Machine-learning estimates (not first-principles results)

When a (10-11) slab of La-Hf-Mg-V compound La2Hf3Mg9V2 (P-3m1, No. 164) is calculated with ML-r2SCAN, the electron work function is 3.37 eV.
We ran ML-r2SCAN with HSE06's shift on amorphous Hf77Al23 oxynitride with 50% N (remark: a learned potential made the glass; this method failed a lab check) and found that its predicted optical gap E_opt from Tauc extrapolation is 3.38 eV.
We ran ML-r2SCAN+rVV10 on a (120) slab of K4Ge2Te3As2S6 (Pmn2_1, No. 31) and found that its VBM depth below vacuum is 4.62 eV.
We ran ML-r2SCAN with HSE06 band edges on the Lu5Si3/In2AsP(001) contact (remark: this method failed a lab check) and found that its n-SBH is -0.23 eV.
When PdTe2/single-layer PdS2 is calculated with ML-r2SCAN+rVV10 with HSE06 band edges (remark: this method failed a lab check), the n-SBH is 0.73 eV.
We ran ML-r2SCAN, quasi-harmonic to first order on L21 InCu2Tb and found that its direction-averaged linear expansion coefficient α_L(300 K) computed with the r2SCAN functional is 17.5 10⁻⁶/K.
When a film of crystalline W3Ir on Al2O3 is calculated with ML-r2SCAN (remark: a learned potential made the glass), the unrelaxed work of adhesion is 2.58 J m⁻².
When a (0001) slab of Ti-Mo-Al compound Ti6MoAl (R-3m, No. 166) is calculated with ML-r2SCAN, the electron work function is 3.80 eV.
When a-Ga–Te–Se (9 at.% Ga, 76 at.% Te and 15 at.% Se) is calculated with ML-r2SCAN (remark: a learned potential made the glass), the DC dielectric constant is 31.4.
We ran ML-r2SCAN on TlPaVO5 (C2/c) and found that its effective mass of electrons is 7.6 m_0.
We ran ML-r2SCAN on NbAg2Si2 (I4/mmm) and found that its bulk modulus is 135 GPa.
We ran ML-HSE06+SOC on the junction between In0.625Ga0.375As0.9375P0.0625 and CdS0.6875Te0.3125, coherently strained to (001)-oriented InP (remark: this method failed a lab check) and found that its valence-band offset (first layer minus the second layer) is 0.44 eV.
When the HfIr3/4H-SiC(0001) contact is calculated with ML-r2SCAN with HSE06 band edges (remark: this method failed a lab check), the n-SBH is 1.42 eV.
We ran ML-r2SCAN+rVV10 on a-Nb0.3Zr0.29La0.26Y0.15Ox (remark: a learned potential made the glass) and found that its dens. is 5.49 g/cm³.
When the TiC(001) (rock salt structure)/Ir(111) interface is calculated with ML-r2SCAN+rVV10 (remark: this method failed a lab check), the interfacial cleavage energy is 3.60 J m⁻².
When GeC (P4_2/mnm, No. 136) is calculated with an ML model of a calculation of effective masses (r2SCAN on HSE06's structure, without spin-orbit coupling), the direction-averaged hole mass is 0.72 m_0.